A fitted model's guesses

Formula  Theory  Remark  n-SBH [eV]
film of Ru4Si3(001) (Pnma) on BeS(100) (F-43m)  ML-r2SCAN+rVV10 with HSE06 band edges  this method failed a lab check  2.06
Pbam Ru5Si3(010) on P63/mmc CuScO2(10-10)  ML-r2SCAN+rVV10 with HSE06 band edges  this method failed a lab check  1.90
film of RuAl(100) (Pm-3m) on Bi2GeTe4(0001) (R-3m)  ML-r2SCAN+rVV10 with HSE06 band edges  this method failed a lab check  -0.25
film of In(101) (I4/mmm) on HgF2(111) (Fm-3m), fit 2  ML-r2SCAN+rVV10 with HSE06 band edges  this method failed a lab check  -0.24
film of Nb4AlC3(0001) (P63/mmc) on GdScO3(110) (Pnma)  ML-r2SCAN+rVV10 with HSE06 band edges  this method failed a lab check; 4f levels left out  2.31
film of Ca(100) (Fm-3m) on CdO(100) (Fm-3m)  ML-r2SCAN+rVV10 with HSE06 band edges  this method failed a lab check  -1.07
film of PtSi(100) (Pnma) on BeSe(100) (F-43m)  ML-r2SCAN+rVV10 with HSE06 band edges  this method failed a lab check  1.94
film of Pt(111) (Fm-3m) on KMgF3(100) (Pm-3m)  ML-r2SCAN+rVV10 with HSE06 band edges  this method failed a lab check  5.30
Fd-3m LiGa(100) on Fm-3m NaF(100), fit 2  ML-r2SCAN+rVV10 with HSE06 band edges  this method failed a lab check  2.48
film of Ca(100) (Fm-3m) on BaPdS2(110) (Cmcm)  ML-r2SCAN+rVV10 with HSE06 band edges  this method failed a lab check  -0.14
film of PdCoO2(0001) (R-3m) on InSb(110) (F-43m), fit 2  ML-r2SCAN+rVV10 with HSE06 band edges  this method failed a lab check  -0.14
film of TaAs(001) (I41md) on InSe(0001) (P-6m2)  ML-r2SCAN+rVV10 with HSE06 band edges  this method failed a lab check  0.58
film of Al(110) (Fm-3m) on SrMg2As2(10-11) (P-3m1)  ML-r2SCAN+rVV10 with HSE06 band edges  this method failed a lab check  0.73
film of ScSi(010) (Cmcm) on AlO2H(100) (Pnma)  ML-r2SCAN+rVV10 with HSE06 band edges  this method failed a lab check  1.90
Immm V3B4(001) on Pnma Bi2S3(100)  ML-r2SCAN+rVV10 with HSE06 band edges  this method failed a lab check  0.02
film of Ni3Sn4(001) (C2/m) on SrIn2P2(0001) (P63/mmc), fit 2  ML-r2SCAN+rVV10 with HSE06 band edges  this method failed a lab check  0.94
film of TiSi2(111) (Fddd) on SrIn2P2(0001) (P63/mmc)  ML-r2SCAN+rVV10 with HSE06 band edges  this method failed a lab check  0.84
film of FeNi(100) (P4/mmm) on BaAgSb(10-10) (P63/mmc)  ML-r2SCAN+rVV10 with HSE06 band edges  this method failed a lab check  0.54
P-3m1 PtSe2(0001) on R-3m CdCN2(01-12)  ML-r2SCAN+rVV10 with HSE06 band edges  this method failed a lab check  2.95
film of Pt(100) (Fm-3m) on Ga2AsP(100) (P-4m2) [zincblende (110)], fit 3  ML-r2SCAN+rVV10 with HSE06 band edges  this method failed a lab check  1.01
film of HfRu(111) (Pm-3m) on MgSe(100) (Fm-3m)  ML-r2SCAN+rVV10 with HSE06 band edges  this method failed a lab check  0.39
film of W2B(001) (I4/mcm) on ZnO(10-10) (P63mc)  ML-r2SCAN+rVV10 with HSE06 band edges  this method failed a lab check  -0.06
film of Pd7Se4(010) (P21212) on Ga2O3(01-12) (R-3c), fit 2  ML-r2SCAN+rVV10 with HSE06 band edges  this method failed a lab check  1.54
I4/mcm W2B(001) on P42/nmc ZrO2(101)  ML-r2SCAN+rVV10 with HSE06 band edges  this method failed a lab check  1.61
film of RuAl(111) (Pm-3m) on KH(100) (Fm-3m)  ML-r2SCAN+rVV10 with HSE06 band edges  this method failed a lab check  0.72
Pm-3m HfRu(110) on R-3m CsICl2(01-12), fit 2  ML-r2SCAN+rVV10 with HSE06 band edges  this method failed a lab check  1.83
film of PrPt2(100) (Fd-3m) on PtAs2(110) (Pa-3), fit 2  ML-r2SCAN+rVV10 with HSE06 band edges  this method failed a lab check; 4f levels left out  0.35
Fm-3m YP(100) on Pmn21 Te2SO7(010)  ML-r2SCAN+rVV10 with HSE06 band edges  this method failed a lab check  0.54
film of ZrS(001) (P4/nmm) on Tm2SiO5(010) (P21/c)  ML-r2SCAN+rVV10 with HSE06 band edges  this method failed a lab check; 4f levels left out  1.89
P6/mmm YB2(10-11) on P42/mnm MgF2(100)  ML-r2SCAN+rVV10 with HSE06 band edges  this method failed a lab check  2.01
film of Al(111) (Fm-3m) on SrCaGe(001) (Pnma)  ML-r2SCAN+rVV10 with HSE06 band edges  this method failed a lab check  0.55
film of ScGe2(010) (Cmcm) on Ca2Sn(100) (Pnma)  ML-r2SCAN+rVV10 with HSE06 band edges  this method failed a lab check  0.44